compound  symmetry  case  functional  formation energy [eV]
LaTiInN  P63mc  neutral N vacancy, N-rich  ML-DFT-r2SCAN  4.53